These calculated values have been blurred a little, so none is exact

With approximate DFT-HSE06, we obtain for an O self-interstitial neighboring a Si dopant on a Hf site in HfO2 (hafnium oxide) (space group #29) a (+/2+) level relative to the valence band maximum of 0.74 eV.